## MnMoN2 (Pbcm)
ML-r²SCAN results
hole mass: 0.96 m_e

## monoclinic Sr2InRuO6 (P2_1/c)
ML-r²SCAN results
hole mass: 3.14 m_e

## cubic AgGeF3 (Pa-3)
ML-r²SCAN results
hole mass: 4.2 m_e

## tetragonal K2CeBr2Cl4 (I4/mmm)
ML-r2SCAN+rVV10 results
hole mass: 2.31 m_e